Output of a DFT surrogate for known or invented materials:

According to ML-r²SCAN+rVV10, La3Sc10Te10Se3 in P-3 has a shear modulus of 36 GPa.
According to ML-r²SCAN+rVV10 with HSE06 band edges, Pnnm RuP2(010) on I4/mcm BaTe2(112) has a valence offset (film less substrate) of -0.8 eV.
According to ML-DD-r²SCANH with spin-orbit coupling, Li6MoWO8 in P213 has an estimated band gap of 3.1 eV.
At the ML-r2SCAN level, Eu2Sb3AsO8 in C2/c (300 K) shows an isotopically pure lattice thermal conductivity of 1.2 W/(m K).